melt-quenched amorphous Zn$_{46.5}$Ba$_{3.5}$O$_{50}$ was studied in ML-r²SCAN (remark: a learned potential made the glass), where its static dielectric constant equals 12.
Within ML-r2SCAN+rVV10 with HSE06 band edges, zinc oxide (10-10) covered by lithium cobalt oxide (0001) is found to have a valence offset (film less substrate) of 0.2 eV.
ZnPt4Se5 [Pma2] was studied in ML-r2SCAN+rVV10, where its estimated band gap equals 0.3 eV.
R-3m CaCN2(11-20) on F-43m CdSe(110) was studied in ML-r2SCAN+rVV10 with HSE06 band edges, where its valence offset (film less substrate) equals -0.5 eV.
Within ML-r²SCAN, the (31-1) surface of Sc6As2O [C2/m] is found to have a surface energy of 1.2 J/m².
The (100) facet of ZnOs$_2$Ni$_5$ [P4/mmm] was studied in ML-r²SCAN, where its surface energy equals 2.4 J/m².
Ni$_2$Rh$_2$Sr [I4/mmm] was studied in ML-r²SCAN, where its shear modulus equals 47 GPa.
Ni$_4$ScCa$_2$P$_4$ [Imm2] was studied in ML-r²SCAN, where its plasma frequency equals 2.6 eV.
The (10$\bar{1}$3) facet of SnYAsO$_6$ [P$\bar{3}$1c] was studied in ML-r²SCAN, where its surface energy equals 1.3 J/m².
Within ML-r2SCAN with HSE06 band edges, interstitial H in CaCuSF [P4/nmm] (in the growth that favours it most) (remark: further charges may be stable) is found to have a formation energy with Fermi level in mid gap of 2.5 eV.
A dilute Zr impurity in germanium [R$\bar{3}$m] was studied in ML-r2SCAN+rVV10, where its heat of solution from its element equals 0.7 eV.
Within ML-r2SCAN+rVV10 with HSE06 band edges, 1L-ZrS$_2$/Mo(110) (remark: this method failed a lab check) is found to have an electron barrier of 0.6 eV.
Within ML-r2SCAN+rVV10, ZnC6O3NH14Cl [P-1] (remark: without LO-TO splitting) is found to have a highest zone-center phonon frequency of 3311 cm⁻¹.
Within ML-r²SCAN, the (001) surface of Cu2MgSnSe2S2 [C2] is found to have an ionization potential of 5.2 eV.
Within ML-r²SCAN, LiY$_4$Te$_4$ [Pnma] is found to have a shear modulus of 29 GPa.
Within ML-r2SCAN+rVV10, a neutral Al vacancy in CaInAlS4 [Cmcm] (Al-rich) is found to have a formation energy of 5.6 eV.